Surrogate-model predictions

Calculations on rock-salt NdTe(100) on top of aragonite-type LaBO3(101) with ML-estimated r2SCAN+rVV10 (remark: this method failed a lab check: work of separation) yield a W_sep of 0.73 J/m^2.
Calculations on η′-Cu6Sn5(100) on top of C15 MgCu2(110) with ML-estimated r2SCAN+rVV10 yield a W_sep of 2.45 J/m^2.
With ML-estimated r2SCAN+rVV10, we obtain for R-3m Sr2NBr(10-14) on I-42m Cu2HgSiTe4(110) a W_sep of 0.83 J/m^2.
Calculations on CsCl-type NdCd(111) on top of body-centered tetragonal In(110) with ML-estimated r2SCAN+rVV10 yield a W_sep of 1.92 J/m^2.
With ML-estimated r2SCAN+rVV10, we obtain for Pm-3m PaIr3(110) on Cmcm ScGe2(010) a W_sep of 4.74 J/m^2.
With ML-estimated r2SCAN+rVV10, we obtain for L12 ScRh3(100) on top of c-BN(100) (remark: this method failed a lab check: work of separation) a W_sep of 3.47 J/m^2.
Calculations on tetragonal TiAl3(001) on top of C15 YPt2(100) with ML-estimated r2SCAN+rVV10 yield a W_sep of 3.97 J/m^2.
Calculations on tetragonal Pd4Se(001) on top of CsCl-type YbIn(100) with ML-estimated r2SCAN+rVV10 yield a W_sep of 3.8 J/m^2.
With ML-estimated r2SCAN+rVV10, we obtain for Fe(110) on BN(110) (zinc blende structure) (remark: this method failed its lab check) a W_sep of 2.52 J/m^2.
With ML-estimated r2SCAN+rVV10, we obtain for cubic ZnAl2O4(100) on top of tetragonal BaTiO3(100) a W_sep of 2.34 J/m^2.
Calculations on hexagonal LaGa2(0001) on top of cubic MnO(100) with ML-estimated r2SCAN+rVV10 (remark: this method failed a lab check: work of separation) yield a W_sep of 1.38 J/m^2.
With ML-estimated r2SCAN+rVV10, we obtain for cubic V3Ge(100) on top of cubic V3Sn(110) a W_sep of 5.32 J/m^2.
With ML-estimated r2SCAN+rVV10, we obtain for monoclinic HfTe3(001) on top of D03 LaMg3(100) a W_sep of 1.69 J/m^2.
Calculations on cubic RuAl(111) on top of hexagonal WS2(0001) with ML-estimated r2SCAN+rVV10 (remark: this method failed a lab check: work of separation) yield a W_sep of 1.38 J/m^2.
Calculations on hexagonal GaS(0001) on top of tetragonal ZnF2(100) with ML-estimated r2SCAN+rVV10 yield a W_sep of 0.31 J/m^2.
Calculations on R3m KNO3(11-20) on R-3m RbTbSe2(10-14) with ML-estimated r2SCAN+rVV10 yield a W_sep of 0.41 J/m^2.
Calculations on Im-3m Cs(110) on Cmcm CaAg(001) with ML-estimated r2SCAN+rVV10 yield a W_sep of 0.51 J/m^2.
With ML-estimated r2SCAN+rVV10, we obtain for Pnma Nb2C(100) on R-3m NaYS2(10-14) (remark: this method failed a lab check: work of separation) a W_sep of 1.31 J/m^2.
Calculations on cubic SrN2O6(100) on top of cubic CaO(100) with ML-estimated r2SCAN+rVV10 yield a W_sep of 0.4 J/m^2.
Calculations on CaCu5-type ThIr5(0001) on top of tetragonal Ta3B2(111) with ML-estimated r2SCAN+rVV10 yield a W_sep of 6 J/m^2.
With ML-estimated r2SCAN+rVV10, we obtain for cubic CrN(100) on top of tetragonal ThOSe(001) a W_sep of 0.67 J/m^2.
With ML-estimated r2SCAN+rVV10, we obtain for Y(0001) on top of tugarinovite-type MoO2(010) (remark: this method has passed no lab check, and failed one on pairs that react) a W_sep of 3.68 J/m^2.
With ML-estimated r2SCAN+rVV10, we obtain for Cu3Au(111) on Sr-ended SrHfO3(010) (orthorhombic perovskite structure) (remark: this method failed a lab check: a work of adhesion's change between two substrates) a W_sep of 0.99 J/m^2.
With ML-estimated r2SCAN+rVV10, we obtain for ferroelectric orthorhombic ZrO2(110) on top of trigonal BaSb2O6(10-12) a W_sep of 2.19 J/m^2.